In place of calculations or measurements, all entries below give a machine-learned model's estimate of what the named method would yield. Some random noise has been added.

At the ML-predicted hybrid DFT (HSE06) level, the trapping energy (energy released when the neutral cluster binds one more neutral interstitial) for Ge containing a single tungsten interstitial attached to a monovacancy with one N substituted in its first shell is 4.5 eV.
Turning to a defect pair of fluorine on a lattice site and palladium on a lattice site in Ge (germanium), the ML-predicted hybrid DFT (HSE06) E_b (neutral pair from neutral constituents, > 0 is attractive) amounts to 1.8 eV.
Entry for a defect pair of the Fe interstitial and Sr on the Ge site in zincblende SiGe (F$\bar{4}$3m, No. 216, atomically ordered alloy): ML-predicted hybrid DFT (HSE06) pair binding energy (neutral pair from neutral constituents, positive if bound) = about 2.9 eV.
Method: ML-predicted hybrid DFT (HSE06); property: neutral-interstitial binding energy; structure: the Mn_i defect trapped by a single S4V defect in diamond cubic silicon (Fd-3m, cubic); value: 0.7 eV.
The entry for one lithium atom in an interstitial position added to a complex of one vacancy and four Se on adjoining lattice sites in diamond cubic Si (Fd-3m) (remark: all defects neutral) records the ML-predicted hybrid DFT (HSE06) interstitial-to-cluster binding energy as about 0.90 eV.
With ML-predicted hybrid DFT (HSE06), the interstitial detachment energy (cost of moving the added interstitial far from the cluster, all species neutral) for diamond cubic Si containing silver at an interstitial site attached to a dopant-vacancy complex of composition P4V is 3.7 eV.
